Estimates, from a fitted model

Room-temperature ML-estimated fundamental gap of Sr2SiSe0.7S3.3 [Pnma]: 3.3 electron volts

Figure 3. Structure of RhS, whose ML-estimated bulk modulus is 155 GPa.

The reference value for the ML-estimated band gap of Zn<sub>3</sub>AsSe<sub>4</sub>Cl is 2.28 electronvolts.

trigonal GeAu<sub>2</sub>O<sub>3</sub>Cl<sub>2</sub> (P31m) — ML-estimated lattice constant c: 6.1 Å

TbGa2Cu possesses an ML-estimated Debye temperature of 325 kelvins.

The room-temperature ML-estimated bulk modulus for the Zr-Hf-Mn compound Zr<sub>0.9</sub>Hf<sub>0.1</sub>Mn<sub>2</sub> is approximately 145 GPa.

The ML-estimated band gap of NaSrNb3B2O12 is usually quoted as 4.3 eV.

As for AuBrO<sub>22</sub>Pb<sub>3</sub>Ti<sub>9</sub>, its ML-estimated fundamental gap is 2.4 electron-volts.

Room-temperature ML-estimated linear thermal expansivity of copper germanide (Cu<sub>2</sub>Ge): 24 ppm/K

Re: ML-estimated thermal conductivity of NiTeSe<sub>3</sub>
It's 2.0 W/(m K).

Sn<sub>6</sub>H<sub>2</sub>O<sub>13</sub>, ML-estimated forbidden gap: 3.74 eV (RT)

Recall: the ML-estimated shear modulus of La2Nb7Al2Pd8W is 45.5 GPa.

For neodymium tin ruthenium oxide (Nd<sub>2</sub>Sn<sub>1.9</sub>Ru<sub>0.1</sub>O<sub>7</sub>), the room-temperature ML-estimated highest phonon frequency ω_max is 92.8 meV.

props['cesium rubidium thallium chloride (Cs<sub>0.97</sub>Rb<sub>0.03</sub>Tl<sub>0.84</sub>Cl<sub>3</sub>)']['ML-estimated band gap'] = '2.53 electronvolts'

Product: Mo<sub>3</sub>Sb<sub>0.77</sub>Se<sub>6.23</sub>
ML-estimated C11: 176 GPa

LiSiNS is characterized by a room-temperature ML-estimated highest zone-center phonon frequency of 836 cm⁻¹.